These notes report only estimates from a machine-learned model of what the named methods would give, not calculations or measurements. Some random noise has been added.

Applied to a film of RuAl(110) on Hf-ended orthorhombic perovskite-type SrHfO3(101) with O at 5.3 atoms per nm² at the interface (remark: not checked against measurements), ML-estimated r2SCAN gives the relaxed separation work (lower of the values for leaving the impurity on the film or on the substrate) as 1.06 J/m².
The entry for the Mo(110)/HfO2(100) (polar orthorhombic hafnia structure) junction incorporating 9.2e14 N atoms per square centimetre (remark: this method failed a lab check: a work of adhesion's change between two substrates) records the ML-estimated r2SCAN+rVV10 interfacial work of separation (both surfaces relaxed, impurity retained by the one that binds it more strongly) as about 1.67 J/m2.
ML-estimated r2SCAN+rVV10 puts the impurity-modified work of separation for the Ag(111)/Ru-ended RuSi(111) (caesium chloride structure) interface with 0.17 ML of C (remark: this method has passed no lab check, and failed one on pairs that react) at 2.4 J/m².
Evaluating the film-substrate work of separation (including relaxation, with the impurity remaining on the surface where it is more stable) for the Rh(001)-on-LaPO4(010) (monazite structure) interface carrying S at a coverage of 3/4 ML (remark: this method failed a lab check: a work of adhesion's change between two substrates) with ML-estimated r2SCAN+rVV10 gives about 0.6 J/m².
